# A fitted model's guesses for materials that may not exist

We ran ML-r²SCAN+rVV10 shifted to the HSE06 gap on C14H18N2S6 (P-1, triclinic) and found that its Abbe coefficient is 8.6.

When AgBa2AsO5 (Immm) is calculated with ML-r²SCAN shifted to the HSE06 gap, the Abbe coefficient is 24.6.

When Si15H12PbO4F7 (C2) is calculated with ML-r²SCAN+rVV10 shifted to the HSE06 gap, the Abbe coefficient is 12.2.

When Y11Gd5O24 (P1, triclinic) is calculated with ML-r²SCAN shifted to the HSE06 gap, the Abbe coefficient is 43.7.